Estimates for ideal, clean interfaces

Formula  Functional  Remark  Result
Ar(111) covered by CdZnTe₂(112) [zincblende (110)]  surrogate r²SCAN+rVV10  -  work of separation per unit area 0.1 J m-2
SrBiO₃(010) covered by B₆As(101̄1)  surrogate r²SCAN+rVV10  -  work of separation per unit area 3.4 J m-2
GeAsSe(001) covered by CuTe(001)  surrogate r²SCAN+rVV10  this method failed a lab check: work of separation  work of separation per unit area 0.3 J m-2
cubic ZnS(111)A covered by VTc(111)  surrogate r²SCAN+rVV10  this method failed a lab check: work of separation  work of separation per unit area 2.5 J m-2
Pm-3n Mo3Si(111) on P-3m1 HfTe2(0001)  surrogate r²SCAN+rVV10  -  work of separation per unit area 1.7 J m-2
Pm-3m HoTl(110) on Cmc21 Gd3GaO6(110)  surrogate r²SCAN+rVV10  this method failed a lab check: work of separation  work of separation per unit area 1.7 J m-2
BaF₂(110) covered by ZnSnSb₂(110)  surrogate r²SCAN+rVV10  -  work of separation per unit area 0.5 J m-2
Fm-3m Ir(110) on Pm-3m HfIr3(111)  surrogate r²SCAN+rVV10  -  work of separation per unit area 5.2 J m-2
Sc(0001) on HfSiO4(101) (zircon structure)  surrogate r²SCAN+rVV10  this method failed a lab check: a work of adhesion's change between two substrates  interface separation energy 2 J m-2
Im-3m K(110) on Pm-3m LaPd3(110)  surrogate r²SCAN+rVV10  -  work of separation per unit area 1.3 J m-2
Zn(0001)/C(111) (diamond structure) interface  surrogate r²SCAN+rVV10  this method failed its lab check  interface separation energy 0.7 J m-2
P4/mbm Nb3Si2(100) on P63/mmc LaSeF(0001)  surrogate r²SCAN+rVV10  this method failed a lab check: work of separation  work of separation per unit area 1.3 J m-2
BaS₃(001) covered by TaMoN(001)  surrogate r²SCAN+rVV10  this method failed a lab check: work of separation  work of separation per unit area 1 J m-2
Rb₂S(111) covered by trigonal SiO₂(101̄0)  surrogate r²SCAN+rVV10  -  work of separation per unit area 1.1 J m-2
Pt(111) on SnO(001) (litharge structure)  surrogate r²SCAN+rVV10  this method failed a lab check: a work of adhesion's change between two substrates  interface separation energy 2.3 J m-2
BaSnF₆(112̄0) covered by hexagonal Co(0001)  surrogate r²SCAN+rVV10  this method failed a lab check: work of separation  work of separation per unit area 0.4 J m-2
RbPrSe₂(101̄4) covered by Os(101̄0)  surrogate r²SCAN+rVV10  this method failed a lab check: work of separation  work of separation per unit area 1.7 J m-2
Ti₂GaC(0001) covered by RuAl(110)  surrogate r²SCAN+rVV10  -  work of separation per unit area 5.1 J m-2
AgAlSe₂(110) covered by Be(0001)  surrogate r²SCAN+rVV10  this method failed a lab check: work of separation  work of separation per unit area 0.8 J m-2
Rh(111) on WSi2(101) (molybdenum disilicide structure)  surrogate r²SCAN+rVV10  this method has passed no lab check, and failed one on pairs that react  interface separation energy 4.7 J m-2
Immm LiC(101) on F-43m AlP(100)  surrogate r²SCAN+rVV10  -  work of separation per unit area 1.1 J m-2
Na₂HgO₂(110) covered by ZrNi₃(101̄1)  surrogate r²SCAN+rVV10  this method failed a lab check: work of separation  work of separation per unit area 2.9 J m-2
K(110)/Ta-ended TaN(101̄1) (tungsten carbide structure) interface  surrogate r²SCAN+rVV10  this method has passed no lab check, and failed one on pairs that react  interface separation energy 1 J m-2
ZrGe(001) covered by NbSe₃(101̄)  surrogate r²SCAN+rVV10  -  work of separation per unit area 0.8 J m-2
TiSb₂(101) covered by LaMg₃(110)  surrogate r²SCAN+rVV10  -  work of separation per unit area 1.8 J m-2
P63/mmc Ta4AlC3(0001) on Fm-3m HgPo(110)  surrogate r²SCAN+rVV10  -  work of separation per unit area 2.7 J m-2
TiO₂(100) (P4₂/mnm) covered by Ti₃AlC(100)  surrogate r²SCAN+rVV10  this method failed a lab check: work of separation  work of separation per unit area 2.2 J m-2
SrZnO₂(101) covered by hexagonal NbN(101̄0)  surrogate r²SCAN+rVV10  this method failed a lab check: work of separation  work of separation per unit area 1.3 J m-2
Ta(110)/ScPO₄(100) (zircon structure) interface  surrogate r²SCAN+rVV10  this method failed a lab check: a work of adhesion's change between two substrates  interface separation energy 1.2 J m-2
I4/m Ti4O5(101) on Cmcm ZrTe5(010)  surrogate r²SCAN+rVV10  -  work of separation per unit area 1.6 J m-2
VTc(100) covered by BiTi₈O₇(010)  surrogate r²SCAN+rVV10  -  work of separation per unit area 3.7 J m-2
Rh(001)/NaTaO₃(120) (orthorhombic perovskite structure) interface  surrogate r²SCAN+rVV10  this method failed a lab check: a work of adhesion's change between two substrates  interface separation energy 1.3 J m-2